HfVB3 (Cmcm) by ML-r²SCAN -> shear elastic modulus 241 GPa
PbNi4Br7(SeBr3) (P1) by ML-r²SCAN+U+rVV10 -> shear elastic modulus 12 GPa
B1 KH by ML-r²SCAN+rVV10 -> shear elastic modulus 11 GPa
MgCo2O3 (Imm2) by ML-r²SCAN+rVV10 -> shear elastic modulus 41 GPa
LiCrAsO (Pmma) by ML-r²SCAN -> shear elastic modulus 38 GPa
Ga3O7F2 (Amm2) by ML-PBEsol -> shear elastic modulus 48 GPa
InSi15(PdN2)8N16 (P1) by ML-r²SCAN -> shear elastic modulus 95 GPa
Y2Sc2C3 (C2/m) by ML-r²SCAN -> shear elastic modulus 62 GPa
Y5Co (P4/mmm) by ML-r²SCAN -> shear elastic modulus 29 GPa
Mo2Pt9Cu (P4/mmm) by ML-r²SCAN -> shear elastic modulus 96 GPa
La3MgInSe7 (P21) by ML-r²SCAN -> shear elastic modulus 25 GPa
Li3NV4Rh5Ge5 (Imm2) by ML-r²SCAN+rVV10 -> shear elastic modulus 84 GPa
Ti2Se2C (P-3m1) by ML-r²SCAN -> shear elastic modulus 28 GPa
ScRh3P (Pm-3m) by ML-r²SCAN -> shear elastic modulus 57 GPa
Mn3FeTiN4 (P-42c) by ML-r²SCAN -> shear elastic modulus 66 GPa
NdNi2Ge2 (I4/mmm) by ML-r²SCAN -> shear elastic modulus 56 GPa